silicon aluminum oxynitride glass (Si$_{0.74}$Al$_{0.26}$O$_{1.552}$N$_{0.212}$)
functional: an ML model of a learned potential
density: 2.44 g/cm3

silicon aluminum titanium oxynitride glass (Si$_{0.68}$Al$_{0.25}$Ti$_{0.07}$O$_{1.507}$N$_{0.245}$)
functional: an ML model of a learned potential
density: 2.50 g/cm3

Si$_{0.82}$Mg$_{0.18}$O$_x$ glass
functional: an ML model of a learned potential
density: 2.28 g/cm3

Y$_{0.85}$Ta$_{0.15}$O$_x$ glass
functional: an ML model of a learned potential
density: 5.46 g/cm3